ML estimates for materials that may not exist (not simulated directly):

crystal; symmetry; functional; predicted band gap [eV]
Li23N8H; P3m1; ML-hybrid DFT (HSE06); 2.38
magnesium rhodium fluoride MgRhF6; R-3; ML-GW (G0W0@r2SCAN); 2.78
Ti-Ir-Pt-Zn compound TiIrPtZn; F-43m; ML-hybrid DFT (HSE06); 0.00
barium aluminum sulfide Ba5Al2S8; Cmce; ML-hybrid DFT (HSE06); 3.59
TcSbO2F8; P21/c; ML-hybrid DFT (HSE06); 4.95
Ra3CaTi4O12; P4/mmm; ML-hybrid DFT (HSE06); 3.16
NaGaF4; Pnma; ML-hybrid DFT (HSE06); 7.81
SrNa3B5O10; P-1; ML-hybrid DFT (HSE06); 6.32